Estimates, from a fitted model

# ML-estimated band-gap energy [electron volts]
MgBaSO 4.15
Fe2GeSe4 0.58
ReRb2F9 3.34
Ni0.52Ca0.48O (Fm-3m) 3.08
AgVCs2Se4 1.41
Tb4Ga0.9In0.1SbS9 2.21
Sr4Ge3S9Cl2 2.92
Ti4Mn3K2O12 2.31
SnBaRbSb3Se8 1.22
BaY2Ca0.6Ni0.4O5 3.26
In2As2Se 0.91
CsPb0.4Ge0.6Cl3 2.75
GdLiCs2Cl6 6.20
B0.99Ga0.01As0.01Sb0.99 1.41
Sb1.98Bi0.02Te3 0.23
Ti3Bi0.4Lu3.6O12 (I-43d) 3.43
CoCaOSe 1.76
TlNaTe2 0.71
P0.99Pt0.01Se 2.27
NbNdSr2O6 3.88
I0.03Se0.97O2 3.56
Sr0.98Ba0.02Cu2O2 3.33
WSe1.88O0.12 1.55
Bi3Ba5 0.16